# Approximate values from a learned model for known or invented materials

* C17H23Cl2N3O2Zn (P1): ML-r2SCAN+rVV10 universal elastic anisotropy index 2.7
* W2ScIr (P4/mmm): ML-DFT-r2SCAN universal elastic anisotropy index 0.3
* Sc4PdGaAl2 (R-3m): ML-DFT-r2SCAN universal elastic anisotropy index 3
* BaSr6NiTePd8 (C2/m): ML-r2SCAN+rVV10 universal elastic anisotropy index 0.7
* Sr2HgGa (P4/nmm): ML-DFT-r2SCAN universal elastic anisotropy index 0.26
* Ti3As7 (I4_132): ML-DFT-r2SCAN universal elastic anisotropy index 0.14
* C6H5Se2Cl (P-1): ML-r2SCAN+rVV10 universal elastic anisotropy index 4
* Rb4ZnO3 (P21/c): ML-r2SCAN+rVV10 universal elastic anisotropy index 0.8
* Ba13CaTe11O3 (P21/m): ML-r2SCAN+rVV10 universal elastic anisotropy index 0.7
* MgZr2Pa2O10 (C2/c): ML-DFT-r2SCAN universal elastic anisotropy index 0.6
* Y2CuIrSe2O2 (P-1): ML-DFT-r2SCAN universal elastic anisotropy index 1.3
* LuGe6S8 (R-3): ML-DFT-r2SCAN universal elastic anisotropy index 2.4